CuCoF5 [Immm] | ML-r2SCAN+U+rVV10 | predicted energy gap: 1.54 eV
Pbcn Rh2S3(100) on P-4m2 InGaP2(100) [zincblende (110)] | ML-r2SCAN+rVV10 with HSE06 band edges | ΔE_v (Rh2S3 relative to InGaP2): 0.19 eV
Li6O(AsO4)Cl [F-43m], (1 1 0) facet | ML-DFT-r2SCAN | ionization potential (IP): 6.22 eV
film of Os3Sn on ZrO2 | ML-DFT-r2SCAN (remark: a learned potential made the glass) | unrelaxed work of separation: 0.54 J/m2
PbHf3Si4O16 [P-4m2], (100) surface | ML-r2SCAN+rVV10 | specific surface energy: 1.42 J/m2
Fddd TiSi2(010)/I4/mmm Bi2O2Se(103) | ML-r2SCAN+rVV10 (remark: this method failed a lab check) | work per unit area to separate the interface into two free surfaces: 1.65 J/m2
Ba2NpS4 [Pbam], neutral sulfur monovacancy, S-rich | ML-HSE06+D3 | defect formation enthalpy ΔH_f: 3.81 eV
Zr2Tc3Mo3N2 [C2/m] | ML-DFT-r2SCAN | shear elastic modulus: 107 GPa
LiGa4Al4 [I4/mmm] | ML-DFT-r2SCAN | shear elastic modulus: 18.8 GPa
Ra3Gd2WO9 [Immm] | ML-DFT-r2SCAN | predicted energy gap: 2.72 eV
Ba0.5Ca0.5Hf0.25Ti0.75O3/KNbO3 interface on a (001) SrSnO3 substrate | an ML model of a dielectric-dependent hybrid + spin-orbit coupling (remark: this method failed a lab check) | ΔE_c (KNbO3 relative to Ba0.5Ca0.5Hf0.25Ti0.75O3): -0.60 eV
C4H4CoN2O6V2 [C2/c], neutral oxygen monovacancy, O-rich | ML-r2SCAN+rVV10 | defect formation enthalpy ΔH_f: 4.02 eV
P63/mmc Mg(0001)/Pbam PbZrO3(100) | ML-r2SCAN+rVV10 (remark: this method failed a lab check) | work per unit area to separate the interface into two free surfaces: 0.76 J/m2
LaY2Sc2PIr18 [I-4m2], pair of Ir_La and La_Ir antisite defects, charge: 0 | ML-DFT-r2SCAN | E_f (close antisite pair): 3.26 eV
crystalline PbTaN2 on amorphous HfO2 with 2 O/nm² between them | ML-DFT-r2SCAN (remark: a learned potential made the glass) | unrelaxed work of separation: 2.46 J/m2
In0.375Al0.25Ga0.375P/Ge on GaAs(110) | ML-HSE06 + spin-orbit coupling (remark: this method failed a lab check) | ΔE_c (Ge relative to In0.375Al0.25Ga0.375P): -0.30 eV